Learned estimates of DFT results for materials that may not exist (not simulated directly)

[ML-DFT (r2SCAN)] AlGaN2(10-10) covered by Hf2Ni: interface energy = -0.94 J/m^2
[ML-DFT (r2SCAN)] AlAs(001) covered by Zr2Cu: interface energy = -0.20 J/m^2
[ML-DFT (r2SCAN)] V on SiGe(110): interface energy = 0.22 J/m^2
[ML-DFT (r2SCAN)] AlGaSb2(110) covered by AuIn2: interface energy = 0.56 J/m^2
[ML-DFT (r2SCAN)] Ga2AsSb(001) covered by VNi3: interface energy = 0.81 J/m^2
[ML-DFT (r2SCAN)] WNi4 on Ge(001): interface energy = 0.50 J/m^2
[ML-DFT (r2SCAN)] ZnO(000-1) covered by Y5Ge3: interface energy = -4.56 J/m^2
[ML-DFT (r2SCAN)] V2C on InGaP2(001): interface energy = 0.88 J/m^2
[ML-DFT (r2SCAN)] BePd on CdTe(001): interface energy = 0.84 J/m^2
[ML-DFT (r2SCAN)] AlN(10-10) covered by PdBi2: interface energy = 2.29 J/m^2
[ML-DFT (r2SCAN)] GaP(110) covered by Hf2Ga3: interface energy = 0.78 J/m^2
[ML-DFT (r2SCAN)] InGaP2(110) covered by Sc: interface energy = -3.48 J/m^2
[ML-DFT (r2SCAN)] Ga2AsP(110) covered by AuGa: interface energy = 0.79 J/m^2
[ML-DFT (r2SCAN)] GaN(10-10) covered by Zr5Si3: interface energy = 0.70 J/m^2
[ML-DFT (r2SCAN)] Si(100) covered by Zr3In, with Zn segregated at the interface: interface energy = -0.24 J/m^2
[ML-DFT (r2SCAN)] AlAs(001) covered by TiPdGe: interface energy = 0.88 J/m^2
[ML-DFT (r2SCAN)] SiGe(100) covered by Au5Sn: interface energy = 0.30 J/m^2
[ML-DFT (r2SCAN)] AlP(110) covered by VH2: interface energy = 1.17 J/m^2
[ML-DFT (r2SCAN)] SiGe(100) covered by Rh2P: interface energy = 0.47 J/m^2
[ML-DFT (r2SCAN)] MgY on Ge(001): interface energy = -1.75 J/m^2
[ML-DFT (r2SCAN)] Si(111) covered by ScB12, with Sb segregated at the interface: interface energy = 1.40 J/m^2
[ML-DFT (r2SCAN)] CdZnTe2(110) covered by MnSi: interface energy = 2.17 J/m^2
[ML-DFT (r2SCAN)] 3C-SiC(100) covered by VSi2: interface energy = 2.66 J/m^2
[ML-DFT (r2SCAN)] Ge(111) covered by Zr3Cu4Si2: interface energy = 0.28 J/m^2